Estimated by a model fitted to DFT

The complex formed by Cu at the Sr position and the Li interstitial (Cu_{Sr}–Li_{i}) in tetragonal strontium titanium trioxide was studied in surrogate DFT-HSE06, where its binding energy (positive if they attract) (Cu_Sr(+1) + Li_i(+1) → Cu_Sr–Li_i(+2)) equals 0.53 eV.

The complex formed by Be at the W position and the Ni interstitial (Be_{W}–Ni_{i}) in 2H-tungsten(IV) sulfide was studied in ML-DFT-HSE06, where its binding energy (positive if they attract) (Fermi level at the conduction band's bottom) equals 1.04 eV.

Within estimated DFT-HSE06, Sc on Si's site next to interstitial F in α-quartz SiO2 in P3221 is found to have a binding energy (positive if they attract) (Sc_Si(-1) + F_i(-1) → Sc_Si–F_i(-2)) of -0.43 eV.

Within ML-estimated DFT-HSE06, the complex formed by a vacant Al site and the vanadium interstitial in theta-aluminum(III) oxide in C2/m, no. 12 is found to have a binding energy (positive if they attract) (between neutral defects) of 10.21 eV.

Be on Si's site next to vanadium (V, which isn't a vacancy) on Si's site in 4H-SiC in P63mc was studied in surrogate DFT-HSE06, where its binding energy (positive if they attract) (Be_Si(-1) + vanadium_Si(+1) → Be_Si–vanadium_Si(0)) equals 0.72 eV.

Sc_{i} migration in ordered ferroelectric Hf0.5Zr0.5O2 (q = +3) was studied in surrogate DFT-r2SCAN, where its migration barrier equals 2.44 eV.

Within ML-estimated DFT-HSE06, the complex formed by the C interstitial and the H interstitial (C_{i}–H_{i}) in monoclinic hafnium(IV) oxide in P21/c, no. 14 is found to have a binding energy (positive if they attract) (C_i(-2) + H_i(-1) → C_i–H_i(-3)) of 0.38 eV.

The complex formed by Mn at the Ga position and Si at the N position (Mn_{Ga}–Si_{N}) in gallium mononitride was studied in estimated DFT-HSE06 (remark: shallow levels aren't counted), where its transition level below conduction band (+1/0) equals 2.01 eV.

Within ML-estimated DFT-r2SCAN, C migration by the interstitial mechanism in Si3N4 in P63/m (β-phase, charge 0) is found to have a migration barrier of 1.1 eV.

The complex formed by B at the Ti position and a vacant Ti site (B_{Ti}–Va_{Ti}) in anatase (titanium(IV) oxide) was studied in estimated DFT-HSE06 (remark: shallow levels aren't counted), where its transition level below conduction band (0/-1) equals 2.51 eV.

The complex formed by As at the Mg position and P at the Mg position (As_{Mg}–P_{Mg}) in magnesium monoxide was studied in estimated DFT-HSE06, where its binding energy (positive if they attract) (As_Mg(+1) + P_Mg(+3) → As_Mg–P_Mg(+4)) equals -0.19 eV.

Within ML-estimated DFT-HSE06, C_{i} migration in orthorhombic disilicon dinitride oxide (q = -2) is found to have a migration barrier of 2.03 eV.